Approximate values: calculated results with some random noise added.

The approximate HSE data give the complex binding energy for neutral defects (> 0 is attractive) for a defect pair of a silicon atom occupying a boron lattice site and a boron monovacancy (SiB–VB) in hexagonal BN (remark: v_B can rearrange into a lower defect) as 4.64 eV.
The complex binding energy for neutral defects (> 0 is attractive) for a defect pair of a carbon atom occupying an oxygen lattice site and a nitrogen atom occupying an oxygen lattice site (CO–NO) in monoclinic ZrO2 (P21/c) (remark: a level of C_O–N_O may be missing), according to approximate HSE, is about 3.41 eV.
With the approximate HSE functional, the complex binding energy for neutral defects (> 0 is attractive) for a defect pair of a silicon atom occupying an indium lattice site and an interstitial hydrogen atom (Si(In)–H(i)) in c-In2O3 works out to about 0.71 eV.
The entry for a defect pair of a beryllium atom occupying a gallium lattice site and a sulfur atom occupying an oxygen lattice site (BeGa–SO) in beta-Ga2O3 (C2/m) records the approximate HSE complex binding energy for neutral defects (> 0 is attractive) as 1.3 eV.
System: a defect pair of a carbon atom occupying an oxygen lattice site and a lanthanum atom occupying a hafnium lattice site (CO–LaHf) in monoclinic HfO2; functional: approximate HSE; complex binding energy for neutral defects (> 0 is attractive): 3.24 eV.
The approximate HSE prediction for the complex binding energy for neutral defects (> 0 is attractive) of a defect pair of a boron atom occupying an aluminum lattice site and a gallium atom occupying an aluminum lattice site (BAl–GaAl) in wurtzite AlN (P63mc) is about 0.36 eV.
For Bi on Si's site next to N on Si's site in diamond cubic Si (Fd-3m), approximate HSE gives the complex binding energy for neutral defects (> 0 is attractive) as about 2.38 eV.
Using approximate HSE, we find that the complex binding energy for neutral defects (> 0 is attractive) for a defect pair of a carbon atom occupying a nitrogen lattice site and a magnesium atom occupying a boron lattice site (CN–MgB) in hexagonal BN is 0.93 eV.
The approximate HSE data give the complex binding energy for neutral defects (> 0 is attractive) for a defect pair of an aluminum atom occupying a gallium lattice site and a tin atom occupying a gallium lattice site (AlGa–SnGa) in β-Ga2O3 (C2/m) as about 0.21 eV.
For reference, the approximate HSE complex binding energy for neutral defects (> 0 is attractive) for a defect pair of an indium atom occupying a tin lattice site and a tin monovacancy (InSn–VSn) in alpha-SnO is about 0.3 eV.
